{"formula": "monoclinic Al8As7PIr8O48", "sg": "P2, #3", "xc": "ML-HSE06", "optical dielectric constant": 5.10}
{"formula": "KTaO3/SrSn0.25Zr0.75O3 interface on SrZr0.75Sn0.25O3(001)", "xc": "an ML model of a dielectric-dependent hybrid + SOC", "remark": "this method failed a lab check", "hole barrier from the first layer into the second layer [eV]": 0.56}
{"formula": "orthorhombic Ga2HfO5 (gallium hafnium oxide)", "sg": "Cmcm, #63", "case": "vacant O site (Va_O)", "xc": "ML-HSE06", "remark": "further charges may be stable", "(0/1+) charge transition level above the VBM [eV]": 3.89}
{"formula": "monoclinic Sc5SbSe5", "sg": "Cm, #8", "xc": "ML-r2SCAN", "shear modulus G [GPa]": 43.6}
{"formula": "monoclinic Y6C3Se2", "sg": "C2/m, #12", "xc": "ML-r2SCAN", "shear modulus G [GPa]": 59}
{"formula": "glassy Te0.66Si0.23Ge0.11", "xc": "ML-HSE06", "remark": "a learned potential made the glass", "predicted band gap excluding tail states [eV]": 1.56}
{"formula": "tetragonal Na2VPN4", "sg": "I-4, #82", "xc": "ML-HSE06", "predicted Eg [eV]": 2.94}
{"formula": "tetragonal intermetallic Nb14WAl", "sg": "P4/mmm, #123", "xc": "ML-r2SCAN", "shear modulus G [GPa]": 39.0}
{"formula": "TbTaMnAlVO10", "sg": "Cm", "xc": "ML-r2SCAN+U and HSE06", "low-frequency dielectric constant": 21.9}
{"formula": "orthorhombic WSi (tungsten silicide)", "sg": "Cmcm, #63", "case": "(130) slab", "xc": "ML-PBEsol", "vacuum work function [eV]": 4.71}
{"formula": "tetragonal Ga2AsP", "sg": "P-4m2, #115", "case": "H at an interstitial site (H_i)", "xc": "an ML model of the study of a defect (r2SCAN, against HSE06's band edges)", "remark": "further charges may be stable", "defect formation energy for a midgap Fermi level, minimized over the allowed atomic chemical potentials [eV]": 2.20}
{"formula": "tetragonal Na2HgSiSe4", "sg": "I-42m, #121", "xc": "ML-r2SCAN and r2SCAN+rVV10", "low-frequency dielectric constant": 15.2}